# Estimates from a network trained on simulations for real and hypothetical materials (not first-principles results)

With ML-DFT-r2SCAN, we obtain for Au1 Ni2 Se3 in P-3m1, no. 164 an interband ε_2 at 1.25 eV of 32.4.
With ML-DFT-r2SCAN, we obtain for Ba4 Ga12 Ni1 in Im-3m, no. 229 an interband ε_2 at 1.25 eV of 39.7.
Calculations on ScCo2Si in P63/mmc with ML-DFT-r2SCAN yield an interband ε_2 at 1.25 eV of 28.3.
With ML-DFT-r2SCAN, we obtain for La14 Ni21 Ru1 Zn9 in F222, no. 22 an interband ε_2 at 1.25 eV of 34.1.
With ML-DFT-r2SCAN, we obtain for Ir1 Sb1 Sn1 in I4/mmm, no. 139 an interband ε_2 at 1.25 eV of 18.6.
Calculations on As2 Pd2 Sr1 in I4/mmm, no. 139 with ML-DFT-r2SCAN yield an interband ε_2 at 1.25 eV of 13.6.
Calculations on Ba3 Fe15 Ga7 Ir6 in P-6m2, no. 187 with ML-DFT-r2SCAN yield an interband ε_2 at 1.25 eV of 28.7.
Calculations on Ga3 Hf1 Pt4 Y2 in P-4m2, no. 115 with ML-DFT-r2SCAN yield an interband ε_2 at 1.25 eV of 25.5.
With ML-DFT-r2SCAN, we obtain for Co1 Fe3 Ge2 Zr3 in P-62m, no. 189 an interband ε_2 at 1.25 eV of 28.8.
With ML-DFT-r2SCAN, we obtain for Ca6 Ce3 Ra2 S16 Sc3 in Fmm2, no. 42 an interband ε_2 at 1.25 eV of 1.10.
With ML-DFT-r2SCAN, we obtain for Au1 Ga6 In3 Pd2 Y9 in Pnma, no. 62 an interband ε_2 at 1.25 eV of 31.0.
With ML-DFT-r2SCAN, we obtain for Ag8 Pd4 Sr1 in I4/mmm, no. 139 an interband ε_2 at 1.25 eV of 17.1.
With ML-DFT-r2SCAN, we obtain for Ba1 Co4 P4 Sc1 in P4/mmm, no. 123 an interband ε_2 at 1.25 eV of 19.5.
Calculations on Ag1 Pt1 Zr1 in C2/m, no. 12 with ML-DFT-r2SCAN yield an interband ε_2 at 1.25 eV of 16.0.
Calculations on Sr4Ta3 in P4/mmm with ML-DFT-r2SCAN yield an interband ε_2 at 1.25 eV of 21.5.
With ML-DFT-r2SCAN, we obtain for Cu1 Ni2 Rh12 Sc1 Zn9 in Imm2, no. 44 an interband ε_2 at 1.25 eV of 30.5.
Calculations on Ir1 V1 Zr1 in Imma, no. 74 with ML-DFT-r2SCAN yield an interband ε_2 at 1.25 eV of 36.8.
With ML-DFT-r2SCAN, we obtain for Ba1 Bi2 Rh2 in P4/nmm, no. 129 an interband ε_2 at 1.25 eV of 21.8.
With ML-DFT-r2SCAN, we obtain for In1 Pd3 Zn2 in P-1, no. 2 an interband ε_2 at 1.25 eV of 10.6.
Calculations on Au5 Cu1 Li6 in Immm, no. 71 with ML-DFT-r2SCAN yield an interband ε_2 at 1.25 eV of 18.0.
Calculations on Al14 Ca1 Cu3 Fe6 Mg2 in Cmcm, no. 63 with ML-DFT-r2SCAN yield an interband ε_2 at 1.25 eV of 31.2.
Calculations on Au1 Pd1 Ti4 in Cmmm, no. 65 with ML-DFT-r2SCAN yield an interband ε_2 at 1.25 eV of 36.5.
Calculations on Ni1 Ti4 V5 in P4/mmm, no. 123 with ML-DFT-r2SCAN yield an interband ε_2 at 1.25 eV of 31.6.
Calculations on Ag5 As4 La4 Pd3 Pt2 in Cmcm, no. 63 with ML-DFT-r2SCAN yield an interband ε_2 at 1.25 eV of 17.8.